Estimated by a model fitted to DFT

When a vacancy of Sc next to interstitial Cu in bixbyite Sc2O3 is calculated with estimated HSE06 (remark: shallow levels aren't counted), the ε(0/-1) above the valence band maximum is 1.62 eV.

When a nearest-neighbor pair of a Co_i interstitial and a Ti_In substitution in cubic In2O3 is calculated with estimated HSE06 (remark: shallow levels aren't counted), the E(+4/+3) − E_VBM is 0.55 eV.

We ran estimated HSE06 on the gallium vacancy beside tin on the gallium site in zinc-blende GaP (remark: shallow levels aren't counted) and found that its ε(+1/0) above the valence band maximum is 0.14 eV.

When the Ca_Ga-Y_Zn complex in InGaZnO4 (space group P2/m) (an ordered alloy) is calculated with ML-predicted HSE06 (remark: shallow levels aren't counted), the location of ε(+1/0) above the valence band edge is 0.27 eV.

We ran ML-predicted HSE06 on the La_Hf-Si_O pair in monoclinic HfO2 (remark: shallow levels aren't counted) and found that its transition level for 0/-1 relative to the VBM is 3.18 eV.

When the Na_Al-V_Al pair in zinc-blende AlAs is calculated with estimated HSE06 (remark: shallow levels aren't counted), the thermodynamic -2/-3 level above the valence band is 1.46 eV.

When one Si atom in place of a host Ga atom directly beside the Ga monovacancy in wurtzite GaN is calculated with ML-estimated HSE06 (remark: shallow levels aren't counted), the energy of the 0/-1 transition above the valence band top is 1.49 eV.

When a complex of a vacant Si site and interstitial H in sinoite (Si2N2O) is calculated with ML-predicted HSE06 (remark: shallow levels aren't counted), the ε(-2/-3) − E_V is 4.13 eV.